Approximate values from a learned model for possibly hypothetical materials (not calculations):

When the (101̄) CsNaTiO₃ surface (C2/c) (from the bulk band edges) is calculated with ML-hybrid DFT (HSE06), the ionization energy is 5.64 eV. When the (10-12) surface of CaMg2As2 (P-3m1) (from the bulk band edges) is calculated with ML-DFT (r2SCAN), the ionization energy is 4.11 eV. We ran ML-r²SCAN+U on the (110) surface of Ti2NiCl6 (P42/mnm) (from the bulk band edges) and found that its ionization energy is 5.76 eV. We ran ML-r²SCAN+rVV10 on the (010) MgZnTe₂ surface (Cm) (from the bulk band edges) and found that its ionization energy is 5.72 eV. We ran ML-r²SCAN+rVV10 on the (001) BaZr₂S₅ surface (Pccn) (from the bulk band edges) and found that its ionization energy is 5.69 eV. When the (101̄4) LiAlO₂ surface (R3̄m) (from the bulk band edges) is calculated with ML-hybrid DFT (HSE06), the ionization energy is 7.14 eV. We ran ML-hybrid DFT (HSE06) on the (101) surface of Sb4O7 (P-1) (from the bulk band edges) and found that its ionization energy is 6.19 eV. When the (100) SrTi₂O₅ surface (P1̄) (from the bulk band edges) is calculated with ML-DFT (r2SCAN), the ionization energy is 6.67 eV. When the (010) AgMg₂InTe₄ surface (Cm) (from the bulk band edges) is calculated with ML-hybrid DFT (HSE06), the ionization energy is 5.43 eV. When the (001) HfTi₄O₁₀ surface (P4̄2₁m) (from the bulk band edges) is calculated with ML-DFT (r2SCAN), the ionization energy is 7.49 eV. When the (101̄2) BaCd₂P₂ surface (P3̄m1) (from the bulk band edges) is calculated with ML-hybrid DFT (HSE06), the ionization energy is 4.13 eV. When the (213̄0) Sr₂ZnClF₉ surface (P6₃mc) (from the bulk band edges) is calculated with ML-hybrid DFT (HSE06), the ionization energy is 9.11 eV.